These calculated values have been blurred a little, so none is exact.

With approximate r2SCAN+rVV10 with HSE06 band edges, the conduction band offset (LaCuOSe relative to OsAl2) for OsAl2(110) covered by LaCuOSe(100) is about 1.47 eV.
Result for BaAl2Te4(100) covered by TiO2(110) (P4_2/mnm), approximate r2SCAN+rVV10 with HSE06 band edges level, conduction band offset (TiO2 relative to BaAl2Te4): -1.4 eV.
Property: conduction band offset (Mg2Sn relative to LaLuO3); system: LaLuO3(100) covered by Mg2Sn(110); approximate r2SCAN+rVV10 with HSE06 band edges value: about -2.25 eV.
With the approximate r2SCAN+rVV10 with HSE06 band edges functional, the conduction band offset (SrGeO3 relative to Bi2O2Te) for C2/c SrGeO3(11-1) on I4/mmm Bi2O2Te(112) works out to 1.5 eV.
Our approximate r2SCAN+rVV10 with HSE06 band edges estimate of the conduction band offset (SiC2N4 relative to La2O2S) for La2O2S(01-11) covered by SiC2N4(110) is about 0.9 eV.
According to approximate r2SCAN+rVV10 with HSE06 band edges, the conduction band offset (Cu3VS4 relative to LaAlO3) for cubic LaAlO3(110) covered by Cu3VS4(110) equals -1.14 eV.
Estimated conduction band offset (Ag2O relative to GaAs) for GaAs(110) covered by Ag2O(110) (approximate r2SCAN+rVV10 with HSE06 band edges): about -0.88 eV.
We report the approximate r2SCAN+rVV10 with HSE06 band edges conduction band offset (WSe2 relative to MgF2) for MgF2(101) covered by WSe2(0001) as about -2.56 eV.
For the conduction band offset (Cs2HgO2 relative to RbIO3) of I4/mmm Cs2HgO2(001) on R3m RbIO3(11-20), approximate r2SCAN+rVV10 with HSE06 band edges yields about 2.7 eV.
The approximate r2SCAN+rVV10 with HSE06 band edges number for the conduction band offset (Cu2ZnSnS4 relative to SrO) of SrO(100) covered by Cu2ZnSnS4(100) is -4.60 eV.
Q: What is the approximate r2SCAN+rVV10 with HSE06 band edges conduction band offset (GaSb relative to SiC) for SiC(110) (F-43m) covered by GaSb(110)? A: 0.65 eV.
